Estimated by a model fitted to DFT

Formula; Theory; Work of separation [J/m²]
Ge(100) (Fd-3m) covered by Sr3V2O8(0001) (R-3m); surrogate r²SCAN+rVV10; 0.56